* monoclinic lanthanum lutetium oxide (LaLu7O12) (space group C2/c), F substituting for O (FO), in the growth limit that most favours this defect: ML-r²SCAN with HSE06 band edges (remark: further charges may be stable) energy of defect formation with the Fermi level at the gap centre -1.0 eV
* Ho2Ni3Ge5 (space group C2/c): ML-r2SCAN plasma energy ħω_p 3.0 eV
* monoclinic calcium neodymium tantalum oxide (Ca2NdTaO6) (space group Pc): ML-PBEsol (remark: 4f levels left out) predicted band gap Eg 4.2 eV
* Bi2MnTiO6 (space group I41/acd): ML-r²SCAN+U conduction-band effective mass 0.6 m_0
* triclinic RhSeO4·5H2O (space group P-1): ML-r²SCAN+U+rVV10 and HSE06 static relative permittivity 5.2
* SrF2(110) (Fm-3m) with an Au(110) (Fm-3m) overlayer: ML-r²SCAN+rVV10 (remark: this method failed a lab check) work of separation (WoS) 0.5 J m-2
* rhombohedral gold thulium oxide (AuTmO3) (space group R-3): ML-r2SCAN ΔEf -2.0 eV/atom
* La0.5Y0.5Al0.75Sc0.25O3–Ba0.5Sr0.5ZrO3 heterointerface (substrate: Ba0.5Sr0.5ZrO3(001)): an ML model of a dielectric-dependent hybrid+SOC (remark: this method failed a lab check) CBM of Ba0.5Sr0.5ZrO3 relative to La0.5Y0.5Al0.75Sc0.25O3 -1.1 eV
* Bi2ZnTiO6 (space group Amm2), (111) surface, from the bulk band edges: ML-HSE06 ionization potential 6.6 eV
* tetragonal strontium rhodium boride (SrRh4B4) (space group P42/n), (210) surface plane: ML-r2SCAN work function 4.1 eV
* trigonal As2Ba6FeRuSr8 (space group P3m1): ML-r2SCAN plasma energy ħω_p 1.0 eV
* Co2Mn3O8 (space group P4332): ML-r²SCAN+U and HSE06 static relative permittivity 12
* tetragonal Ca3Ni8P4Si4Y (space group I4mm): ML-r2SCAN predicted band gap Eg 0.0 eV
* CaLaP3Au6 (space group R-3), (0001) surface: an ML model of the study of adsorption in HSE06+D4 (starting from r²SCAN's structures) energy of adsorption of carbon from D4-corrected HSE06 4.1 eV
* KRbPrNbO5 (space group P4/nmm), (001) surface, from the bulk band edges: ML-r2SCAN (remark: 4f levels left out) ionization potential 3.9 eV
* cubic intermetallic ZrCoPdAl (space group F-43m), (100) surface plane: ML-r2SCAN work function 4.2 eV
* film of Fe(110) on corundum-type In2O3(01−12): ML-r²SCAN+rVV10 with HSE06 band edges ΦBn -0.5 eV
* InP/Al0.1875Ga0.8125As0.25Sb0.75 on InP(110): ML-HSE06+SOC (remark: this method failed a lab check) CBM of Al0.1875Ga0.8125As0.25Sb0.75 relative to InP 0.5 eV
* orthorhombic lanthanum cobalt oxide (LaCo3O6) (space group Cmcm): ML-r2SCAN predicted band gap Eg 1.7 eV
* triclinic Al2AuCuSb2Te8 (space group P-1): ML-HSE06 predicted band gap Eg 0.8 eV
* monoclinic Al4O12Si3 (space group C2/c), neutral vacancy on the Al sublattice (VAl), Al-rich: ML-r2SCAN formation energy E_f 13.3 eV
* non-crystalline Al22.7Zn14.7Si4.6O58: ML-r2SCAN (remark: a learned potential made the glass) static dielectric constant ε0 9
* Sn(101)/ML WSi2N4 junction: ML-r²SCAN+rVV10 with HSE06 band edges (remark: this method failed a lab check) ΦBn 1.1 eV
* NiCu8 (space group I4/mmm), (103) surface: ML-r2SCAN ΔE_H* (r2SCAN) -0.5 eV
* rhombohedral rubidium calcium fluoride (Rb3Ca4F12) (space group R-3m): ML-r2SCAN predicted band gap Eg 0.0 eV
* In0.625Al0.0625Ga0.3125As–InAs0.625P0.375 heterointerface (substrate: InAs(001)): ML-HSE06+SOC (remark: this method failed a lab check) CBM of InAs0.625P0.375 relative to In0.625Al0.0625Ga0.3125As 0.1 eV
* orthorhombic lanthanum selenite (La2(SeO3)3) (space group Pnma), Gd substituting for La (GdLa), in the growth limit that most favours this defect: ML-r²SCAN with HSE06 band edges (remark: further charges may be stable) energy of defect formation with the Fermi level at the gap centre 0.0 eV
* TaSe2Cl2 bilayer: ML-r²SCAN+rVV10 (remark: this method failed a lab check) reversible work of separation per unit interface area 0.23 J m-2
* Ba4TiSe7S4 (space group P21), at 300 K: ML-r²SCAN+rVV10 phonon thermal conductivity of the isotopically pure crystal 0.7 W m-1 K-1
* tetragonal lithium beryllium phosphide (LiBeP) (space group P4/nmm), Ge substituting for P (GeP), in the growth limit that most favours this defect: ML-r²SCAN with HSE06 band edges (remark: further charges may be stable) energy of defect formation with the Fermi level at the gap centre 0.8 eV
* PaNbMo3O14 (space group C222), at 300 K: ML-r²SCAN+rVV10 phonon thermal conductivity of the isotopically pure crystal 2.1 W m-1 K-1
* tetragonal lanthanum platinum aluminum nitride (LaPtAlN) (space group P4/nmm): ML-PBEsol predicted band gap Eg 0.0 eV